Estimates, from a fitted model

Quick answer: KTb9(Cd2Se9)2 has a room-temperature ML-estimated band gap of 1.79 eV.
Quick answer: Ce4Eu3Ta6V3O33 has a room-temperature ML-estimated band gap of 3.43 eV.
Quick answer: InHg4P2.5Br3.5 has a room-temperature ML-estimated band gap of 2.02 eV.
Quick answer: K2TaAg0.9Cu0.1S4 has a room-temperature ML-estimated band gap of 2.44 eV.
Quick answer: Sr4Sb3BrO8 has a room-temperature ML-estimated band gap of 3.53 eV.
Quick answer: Ca0.02Eu0.98In2As2 has a room-temperature ML-estimated band gap of 0.03 eV.
Quick answer: Lu2HgSe4 has a room-temperature ML-estimated band gap of 1.63 eV.
Quick answer: Zn0.08Ni1.92Mo3O8 has a room-temperature ML-estimated band gap of 1.65 eV.
Quick answer: Rb2SnBr4.5Cl1.5 has a room-temperature ML-estimated band gap of 3.07 eV.
Quick answer: Na2MnSn2Se6 has a room-temperature ML-estimated band gap of 1.37 eV.
Quick answer: TaTlSe3 has a room-temperature ML-estimated band gap of 0.34 eV.
Quick answer: RbSb5S8 has a room-temperature ML-estimated band gap of 1.84 eV.